crystal; theory; remark; W_sep [J/m^2]
fcc cobalt (100)/B27-TiB (001) interface; ML-r2SCAN+rVV10; this method failed a lab check; 4.62
cubic SiC2N4 (111)/cubic titanium nitride (100) interface; ML-r2SCAN+rVV10; this method failed a lab check; 1.31
tetragonal trinickel phosphide (110)/cubic erbium antimonide (100) interface; ML-r2SCAN+rVV10; this method failed a lab check; 1.75
rhombohedral bismuth ferrite (11-20)/titanium dioxide (100) [P42/mnm] interface; ML-r2SCAN+rVV10; this method failed a lab check; 2.00
cubic magnesium germanide (110)/orthorhombic strontium hydride (100) interface; ML-r2SCAN+rVV10; this method failed a lab check; 1.10
fcc gold (110)/cubic iron rhodium (110) interface; ML-r2SCAN+rVV10; this method failed a lab check; 3.10
α-Al (100)/hexagonal niobium gallium carbide (0001) interface; ML-r2SCAN+rVV10; this method failed a lab check; 4.20
bcc lithium (111)/hexagonal niobium nitride (10-11) interface; ML-r2SCAN+rVV10; this method failed a lab check; 2.36
hexagonal Ti2AlC (0001)/monoclinic alumina (100) interface; ML-r2SCAN+rVV10; this method failed a lab check; 1.35
hexagonal molybdenum disulfide (0001)/cubic zirconium nitride (100) interface; ML-r2SCAN+rVV10; this method failed a lab check; 1.19
cubic barium oxide (100)/cubic zinc selenide (110) interface; ML-r2SCAN+rVV10; this method failed a lab check; 0.50
cubic strontium selenide (100)/orthorhombic potassium aurate (011) interface; ML-r2SCAN+rVV10; this method failed a lab check; 0.47
fcc copper (111)/2H-AgAlO2 (11-20) interface; ML-r2SCAN+rVV10; this method failed a lab check; 1.52
I-42d CuInSe2(110) on Pnma SnSe(100); ML-r2SCAN+rVV10; this method failed a lab check; 0.36
cubic strontium telluride (100)/cubic LaMg2 (110) interface; ML-r2SCAN+rVV10; this method failed a lab check; 0.83
trigonal lanthanum oxide (0001)/rhombohedral cesium oxide (0001) interface; ML-r2SCAN+rVV10; this method failed a lab check; 0.23
Fm-3m LiH(100) on Pm-3m CsPbCl3(110); ML-r2SCAN+rVV10; this method failed a lab check; 0.28
α-Al (100)/hexagonal indium nitride (11-20) interface; ML-r2SCAN+rVV10; this method failed a lab check; 2.33
tetragonal CoPt (001)/trigonal platinum diselenide (0001) interface, fit 2; ML-r2SCAN+rVV10; this method failed a lab check; 1.79
fcc gold (100)/tetragonal tellurium dioxide (101) interface; ML-r2SCAN+rVV10; this method failed a lab check; 0.60
L21 Co2FeAl (100)/cobalt(II) telluride (001) [Pmmn] interface; ML-r2SCAN+rVV10; this method failed a lab check; 1.72
rhombohedral Pt3Te4 (0001)/cubic gallium arsenide (100) interface; ML-r2SCAN+rVV10; this method failed a lab check; 0.56
orthorhombic scandium monogermanide (010)/tetragonal boron arsenate (100) interface; ML-r2SCAN+rVV10; this method failed a lab check; 2.15
tetragonal bismuth oxyselenide (101)/tetragonal tantalum arsenide (103) interface; ML-r2SCAN+rVV10; this method failed a lab check; 0.64